Approximate values: calculated results with some random noise added.

Question: For Tc3Pt on amorphous HfSiO4 (remark: a learned potential made the glass; doubtful), what is the p-type Schottky barrier in approximate r²SCAN with HSE06 band edges? Answer: about 4.52 eV.
The approximate r²SCAN+rVV10 with HSE06 band edges value of the p-type Schottky barrier for I4/m Nb5Se4(100) on Pna21 BeSiN2(010) (remark: this method failed a lab check: a barrier's change between two metals on one substrate) is 2.82 eV.
Within approximate r²SCAN with HSE06 band edges, the p-type Schottky barrier for c-BN(001) covered by Ta₂Co (remark: this method failed its lab check) comes to 2.77 eV.
Using approximate r²SCAN with HSE06 band edges, we find that the p-type Schottky barrier for 3C-SiC(110) covered by Mo₂B (remark: this method failed its lab check) is about 2.45 eV.
The p-type Schottky barrier obtained with approximate r²SCAN with HSE06 band edges for Si(110) covered by ScSi, with interfacial H (remark: this method failed its lab check) is about 0.91 eV.
Approximate r²SCAN with HSE06 band edges p-type Schottky barrier for GaN(0001) covered by CuS (remark: this method failed its lab check): about 2.58 eV.
The approximate r²SCAN with HSE06 band edges prediction for the p-type Schottky barrier of BP(001) covered by IrSi (remark: this method failed a lab check: a barrier's change between two contacts on one III–V crystal; this method failed a lab check: a barrier's change between two nitrides or other such compounds on Si or Ge) is 0.82 eV.
